Estimates, from a fitted model

# ML-estimated enthalpy of formation from the elements [eV/atom]; ML-estimated isotropic shear modulus [GPa]; ML-estimated melting temperature [K]; ML-estimated average atomic volume [Å³]; ML-estimated Debye temperature [K]
Li2SeCl6 = -1.12 9.2 600 22.6 219
GaNi2 = -0.36 59 1300 11.62 364
Ni3Pb = -0.01 53 1300 13.51 279
Se3F2 = -0.78 8.4 440 21.6 166
Nb2Cu3 = 0.00 63 1400 14.25 359
Ag12As4Se13 = -0.14 7.4 720 23.2 124
Al4Rh3 = -0.97 87 1800 14.46 458
Ca2CoNbO6 = -2.81 92 2200 11.27 559
CdBiS2H = -0.34 14.3 870 21.2 174
LaSbO3 = -2.69 34.1 1500 16.17 294
Nd3SbO7 = -3.20 77 2300 14.19 444
Mn3Ga2Ir2C3O16 = -1.64 44.0 1300 10.98 385
Nb4.54Ni8.46 = -0.23 77 1700 13.16 394
Gd4CdFe = -0.19 23.4 1100 27.1 191
ZrRb (Pm-3m) = 0.22 4.68 790 48.0 113
MgP2Br8 = -0.78 6.5 400 31.3 137
SnAu3 (Pmmn) = -0.10 21.3 880 18.28 147
HgTeO4 = -0.90 33.4 1000 13.23 263
ScAgF4 = -3.20 26.3 1000 13.01 329
Si2AgSn6NO9 = -1.67 24.1 1100 16.98 273
RbMnClO5 = -1.08 13.5 750 16.13 259
SiAlRh = -0.75 76 1600 14.16 443
Nd4Fe3Mo4Br3O17 = -2.44 30.9 1500 15.73 299
Li3As7 = -0.34 18.1 790 21.6 269
Lu3Si = -0.55 38.8 1800 24.9 223
thallic bromide = -0.58 5.7 430 33.8 104
BiSbF8 = -2.32 18.5 660 15.17 236
Cu17Sn4 = -0.03 44.3 1100 13.48 296
Ca2NiMoO6 = -2.51 71 1900 11.38 508
TaAg = 0.16 62 1800 17.40 266
Nb2N0.91O0.09 = -0.93 123 2400 13.34 471
K2Ni2Ir4S9 = -0.61 30.1 1400 18.91 230